Estimated by a model fitted to DFT

When N at an interstitial site and one Ba atom in place of a host Hf atom on neighbouring sites in monoclinic HfO2 is calculated with ML-predicted HSE06 (remark: shallow levels aren't counted), the E_C − ε(-1/-3) is 2.47 eV.